| compound | symmetry | system | theory | remark | result |
|---|---|---|---|---|---|
| N8Ti3Y5 | R-3m, #166 | (01-12) facet | an ML model of the study of adsorption in HSE06 (starting from r2SCAN's structures) | - | adsorption energy of O by HSE06 -0.5 eV |
| Ni4Sn4Y3 | Immm, #71 | - | ML-DFT-r2SCAN | - | bulk modulus 101 GPa |
| As7RbSb3 | I-4, #82 | - | ML-r2SCAN+rVV10 | - | estimated band gap 0.0 eV |
| non-crystalline Te0.47S0.29As0.24 | - | - | ML-r2SCAN+D3 | a learned potential made the glass | estimated gap without tail states 1.2 eV |
| IrMn2Zn | P4/mmm, #123 | - | ML-DFT-r2SCAN | - | plasma frequency 3.7 eV |
| Sc5ZnIn3 | P63/mcm | - | ML-DFT-r2SCAN | - | shear modulus 47 GPa |
| LuScS3 | Pnma | (121) surface | ML-r2SCAN+rVV10 | - | ionization potential 6.3 eV |
| Br18InNb6 | R-3, #148 | - | ML-r2SCAN+rVV10 | - | bulk modulus 25 GPa |
| LaCu2Al9 | I41/amd | - | ML-DFT-r2SCAN | - | resistivity at 300 K 26 μΩ cm |
| two-layer ScAsSe4 | - | - | ML-r2SCAN+rVV10 | this method failed a lab check | work of separation 0.27 J/m² |
| CsGa2S4Tl | C2/c, #15 | - | ML-DFT-HSE06 | - | formation energy -0.9 eV per atom |
| Au6CoGa | P-62c, #190 | - | ML-DFT-r2SCAN | - | estimated band gap 0.0 eV |